ML estimates for possibly hypothetical materials.

Task: estimate the ML-r2SCAN result for the Fe_Co + Co_Fe antisite pair in tetragonal Ti<sub>5</sub>FeCo<sub>4</sub> in P4/mmm (charge: 0).
Answer: energy to exchange two nearby atoms 0.0 eV

Q: What does ML-HSE06 + SOC give for the In<sub>0.0625</sub>Al<sub>0.75</sub>Ga<sub>0.1875</sub>N/Al<sub>0.125</sub>Ga<sub>0.875</sub>N heterojunction, coherently strained to (0001)-oriented GaN (remark: this method failed a lab check)?
A: The hole barrier from the first layer into the second is -0.3 eV.

Task: estimate the ML-r2SCAN result for the Ge_Au + Au_Ge antisite pair in tetragonal AuGe<sub>2</sub> in I4/mmm (charge: 0).
Answer: energy to exchange two nearby atoms 0.6 eV

Q: What does ML-RPBE give for the (110) surface of tetragonal GdO<sub>2</sub> in P4<sub>2</sub>/mnm?
A: The adsorption energy of Cl by RPBE is -0.1 eV.

Q: What does ML-r2SCAN give for trigonal Zr<sub>3</sub>VIn<sub>4</sub>Mo<sub>4</sub> in P321?
A: The plasma frequency is 2.3 eV.

Q: What does ML-r2SCAN give for the dilute limit of In doping in body-centered cubic Ni?
A: The heat of solution from its element is 0.4 eV.

Q: What does ML-HSE06 + SOC give for GaAs/In0.3125Ga0.6875As0.8125P0.1875 on AlAs(001) (remark: this method failed a lab check)?
A: The electron barrier from the first layer into the second is -0.2 eV.

Q: What does ML-r2SCAN with HSE06's shift give for amorphous Ti80Te12Fe8 oxide (remark: a learned potential made the glass; this method failed a lab check)?
A: The estimated Tauc gap is 3.8 eV.

Task: estimate the ML-r2SCAN result for NH4LuP2O7 in P21/c, No. 14.
Answer: hole mass 14 m_e

Task: estimate the ML-r2SCAN result for rhombohedral Na<sub>3</sub>Ca<sub>9</sub>Fe<sub>3</sub>CoO<sub>19</sub> in R-3c.
Answer: estimated band gap 0.3 eV

Task: estimate the ML-r2SCAN, quasi-harmonic to first order result for orthorhombic CeRhCd in Cmcm.
Answer: mean linear thermal expansion at 300 K by r2SCAN 13 10⁻⁶/K

Q: What does ML-HSE06, on the structure from r2SCANh give for monoclinic Ba<sub>3</sub>ScBiSb<sub>2</sub> in C2/m?
A: The electronic permittivity in HSE06 is 8.

Q: What does ML-r2SCANh give for tetragonal B<sub>2</sub>TeS<sub>2</sub> in I4<sub>1</sub>md (remark: without LO-TO splitting)?
A: The highest zone-center phonon frequency is 799 cm-1.

Q: What does ML-r2SCAN give for Bi3Ba on amorphous Al2O3 with 7 O/nm² between them (remark: a learned potential made the glass)?
A: The unrelaxed work of separation is 2.3 J/m².

Q: What does ML-HSE06 give for Ti on Si's site in Lu5CdSc5SiO18 in P1 (remark: further charges may be stable)?
A: The transition level above valence band (0/-1) is 4.4 eV.

Task: estimate the ML-r2SCAN result for a neutral O-site vacancy (V<sub>O</sub>) in orthorhombic K<sub>6</sub>Na<sub>9</sub>BeTl<sub>3</sub>O<sub>13</sub> in Pnnm (in the oxygen-rich limit).
Answer: formation energy 2.1 eV